Estimates from a network trained on simulations for real and hypothetical materials (not first-principles results)

Calculations on glassy Co47Fe33Hf20 with ML-DFT (r2SCAN) (remark: a learned potential made the glass) yield a density of 10.32 g/cm³.